These calculated values have been blurred a little, so none is exact.

The short answer is that the approximate r²SCAN with HSE06 band edges n-type Schottky barrier height for GaN(000-1) contacted by LaRu2 (remark: this method failed its lab check) is about 1.94 eV.
Applied to AlGaN2(10-10) contacted by Ag (remark: this method failed its lab check), approximate r²SCAN with HSE06 band edges gives the p-type Schottky barrier height as about 1.61 eV.
[approximate r²SCAN] The energy change on moving the impurity from bulk silicon to the interface for Mg in place of Ge or Si at the interface of Ge on Si(111) (1.95×10¹⁴ per cm²) is -0.93 eV.
The approximate r²SCAN result for the three-dimensional migration energy of vacancy-assisted diffusion of substitutional fluorine on oxygen sites in zircon-type ZrSiO4 (singly positive) (remark: At the highest saddle the closed shell isn't the lowest electronic state) is about 4.17 eV.
We consider C on O's site next to Ga on In's site in bixbyite In2O3 (Ia-3), for which the approximate PBE0 E_bind ((C_O–Ga_In)^•• formed from C_O^•• + Ga_In^×, positive means attraction) is about 1.19 eV.
Approximate r²SCAN | the Rh impurity in Ru at T = 900 K | free energy of grain boundary segregation | about -0.1 eV
Density functional theory with approximate HSE puts the three-dimensional migration energy for vacancy-assisted diffusion of substitutional sulfur on oxygen sites in zircon-type hafnium silicate (net charge 0) (remark: At the highest saddle the closed shell isn't the lowest electronic state) at 4.39 eV.
Note on a MoS2/HfSeS heterobilayer: electron barrier from HfSeS into MoS2 with approximate r²SCAN+rVV10 with HSE06 band edges is about 0.44 eV.
Q: What is the approximate r²SCAN highest solute-jump saddle-point energy Esp for O migration by the vacancy mechanism in SiC (P63mc, 4H, on C's site, paired with a vacancy of C, charge 0)? A: about 2.88 eV.
